A fitted model's guesses for real and hypothetical materials (not first-principles results).

[ML-r2SCAN+rVV10] In (101) bonded to ilmenite-structured MgTiO3 (0001) (remark: this method failed a lab check): work of separation (WoS) = 0.66 J/m²
[ML-r2SCAN+rVV10] TiN (001) bonded to molybdenum disilicide-structured WSi2 (001) (remark: this method failed a lab check): work of separation (WoS) = 1.94 J/m²
[ML-r2SCAN+rVV10] Pt3Sn (111) bonded to HfO2 (101) (tetragonal zirconia type) (remark: this method failed a lab check): work of separation (WoS) = 0.97 J/m²
[ML-r2SCAN+rVV10] Pd (111) bonded to W5Si3-structured W5Si3 (101) (remark: this method failed a lab check): work of separation (WoS) = 4.51 J/m²
[ML-r2SCAN+rVV10] Bi (0001) bonded to BaO-terminated cubic perovskite-structured BaSnO3 (001) (remark: this method failed a lab check): work of separation (WoS) = 0.36 J/m²
[ML-r2SCAN+rVV10] TiN(001) on Al2O3(11−20) (corundum structure) (remark: this method failed a lab check): work of separation (WoS) = 1.14 J/m²
[ML-r2SCAN+rVV10] Tl (0001) bonded to lithiophosphate-structured Li3PO4 (010) (remark: this method failed a lab check): work of separation (WoS) = 0.34 J/m²
[ML-r2SCAN+rVV10] Ca (001) bonded to antifluorite-structured Li2O (110) (remark: this method failed a lab check): work of separation (WoS) = 0.84 J/m²
[ML-r2SCAN+rVV10] In (101) bonded to Si3N4 (10−10) (β-silicon nitride type) (remark: this method failed a lab check): work of separation (WoS) = 1.50 J/m²
[ML-r2SCAN+rVV10] Ni (001) bonded to Sc-terminated aluminium diboride-structured ScB2 (0001) (remark: this method failed a lab check): work of separation (WoS) = 4.59 J/m²
[ML-r2SCAN+rVV10] Ir (001) bonded to ζ-Fe2N-structured Mo2C (110) (remark: this method failed a lab check): work of separation (WoS) = 5.22 J/m²
[ML-r2SCAN+rVV10] Ir (111) bonded to valentinite-structured Sb2O3 (100) (remark: this method failed a lab check): work of separation (WoS) = 0.88 J/m²
[ML-r2SCAN+rVV10] Be(0001) on ZrO2(001) (baddeleyite structure) (remark: this method failed a lab check): work of separation (WoS) = 1.31 J/m²
[ML-r2SCAN+rVV10] Pt(111) on MgTiO3(0001) (ilmenite structure) (remark: this method failed a lab check): work of separation (WoS) = 0.88 J/m²
[ML-r2SCAN+rVV10] Fe (110) bonded to baryte-structured BaSO4 (001) (remark: this method failed a lab check): work of separation (WoS) = 0.59 J/m²
[ML-r2SCAN+rVV10] Pt(111) on LiTaO3(11−20) (lithium niobate structure) (remark: this method failed a lab check): work of separation (WoS) = 1.33 J/m²
[ML-r2SCAN+rVV10] Pb (001) bonded to Ta-terminated 211 MAX-structured Ta2AlC (0001) (remark: this method failed a lab check): work of separation (WoS) = 2.60 J/m²
[ML-r2SCAN+rVV10] Ce (001) bonded to rock salt-structured NbC (110) (remark: this method failed a lab check): work of separation (WoS) = 4.15 J/m²
[ML-r2SCAN+rVV10] Ir (111) bonded to rock salt-structured ZrN (110) (remark: this method failed a lab check): work of separation (WoS) = 4.14 J/m²
[ML-r2SCAN+rVV10] Co (0001) bonded to Si-terminated 312 MAX-structured Ti3SiC2 (0001) (remark: this method failed a lab check): work of separation (WoS) = 4.15 J/m²
[ML-r2SCAN+rVV10] Ga(010) on Pt2Si(101) (ThH2 structure) (remark: this method failed a lab check): work of separation (WoS) = 2.45 J/m²
[ML-r2SCAN+rVV10] Ag (111) bonded to bixbyite-structured Y2O3 (110) (remark: this method failed a lab check): work of separation (WoS) = 0.88 J/m²
[ML-r2SCAN+rVV10] Ir(111) on KBr(001) (rock salt structure) (remark: this method failed a lab check): work of separation (WoS) = 0.50 J/m²
[ML-r2SCAN+rVV10] Pb (001) bonded to rock salt-structured HfN (001) (remark: this method failed a lab check): work of separation (WoS) = 1.39 J/m²